These calculated values have been blurred a little, so none is exact.

The entry for B migration by the interstitial mechanism in HfO2 (P21/c, monoclinic, charge +3) records the approximate HSE06 migration energy along [0 0 1] as about 0.66 eV.
Density functional theory with approximate HSE06 puts the migration energy along [0 0 1] for Feᵢ diffusion in β-trisilicon tetranitride (P6₃/m, 1+ charge state, unpaired electrons: 3) at about 0.64 eV.
The predicted migration barrier for 3D percolation for Arᵢ diffusion in diamond-cubic carbon (Fd3̄m, neutral charge state) (remark: At the highest saddle the closed shell isn't the lowest electronic state), using approximate r2SCAN, is 2.70 eV.
For the Sc–vacancy pair moving on the B sublattice in zincblende boron nitride (F4̄3m, 3- charge state), the migration barrier for 3D percolation expected from approximate HSE06 is about 4.7 eV.
We report the approximate r2SCAN migration energy barrier Em parallel to the (0 0 1) plane for C migration by the interstitial mechanism in WSe2 (P63/mmc, bulk 2H, charge 0) as 1.63 eV.
For Inᵢ diffusion in zircon-type hafnium orthosilicate (I4₁/amd, 1+ charge state), approximate r2SCAN gives the migration energy along [0 0 1] as about 0.1 eV.
Approximate r2SCAN predicts the migration barrier for 3D percolation for Sc migration by the vacancy mechanism in CdTe (F-43m, zinc-blende, on Cd's site, paired with a vacancy of Cd, charge -1) to be about 0.92 eV.
Our approximate r2SCAN estimate of the migration energy along [0 1 0] for Ar migration by the interstitial mechanism in Al2O3 (C2/m, θ-phase, charge 0) is about 0.54 eV.
Based on approximate HSE06, the migration energy along [0 0 1] for Bᵢ diffusion in β-trisilicon tetranitride (P6₃/m, 1+ charge state) is estimated at 0.66 eV.
Method: approximate HSE06; property: migration energy along [0 0 1]; structure: S migration by the interstitial mechanism in GeO2 (P42/mnm, rutile, charge 0); value: about 1.34 eV.
Next is Coᵢ diffusion in fluorite-type calcium difluoride (Fm3̄m, 2+ charge state, unpaired electrons: 3) (remark: By the program's test, r2SCAN's top is a crossing of two electronic states, and not a smooth saddle), where approximate r2SCAN puts the migration barrier for 3D percolation at 2.25 eV.
With the approximate r2SCAN functional, the migration barrier for 3D percolation for Ruᵢ diffusion in tetragonal strontium titanium oxide (I4/mcm, 1+ charge state, unpaired electrons: 1) (remark: The search reached its limit of time before it had tried every likely hop, so a lower path is likelier than usual; The lowest form's or the saddle's largest moves, in the smaller cell and then in HSE06, add up to over 0.8 Å, so HSE06's value is less sure) works out to 2.02 eV.
For reference, the approximate r2SCAN migration barrier for 3D percolation for F migration by the vacancy mechanism in ZrN (Fm-3m, rock-salt, on N's site, paired with a vacancy of N) is 2.4 eV.
